Estimates, from a fitted model

ML-estimated band gap [eV]:
Cd₀.₉₂Sr₀.₀₈O = 2.66
AlH₂PbN₂F₃ = 3.97
ZrCuTlTe₃ = 0.31
BiSrS₂Cl = 1.35
Cr₃Mg₂EuSb₅ = 0.13
CdLiAs = 0.60
Bi₀.₁₄Sb₁.₈₆Te₀.₅Se₂.₅ = 0.52
Sr₀.₆Ba₀.₄AgP = 1.11
BP₀.₂Sb₀.₈ = 1.58
TiMnGe₂O₆ = 1.91
MgGe₂Ag₂S₆ (Cc, #9) = 2.58
EuK₂Se₆F₂ = 1.27
Pb0.9Ca0.1Se = 0.42
SrGeAs₂O₈ = 4.70
CsPbBr₂.₈Cl₀.₂ = 2.38
Tl2In0.04As1.96SeS3 (C2/c) = 1.78